Estimated by a model fitted to DFT

Within ML-predicted r2SCAN+rVV10, Pd(111) on TaN(001) (rock salt structure) (remark: this method has passed no lab check, and failed one on pairs that react) is found to have a work of separation of 3.83 J/m².

I4/mmm Y2BiO2(103) on a Fm-3m TaN(100) substrate was studied in ML-predicted r2SCAN+rVV10, where its work of separation equals 1.62 J/m².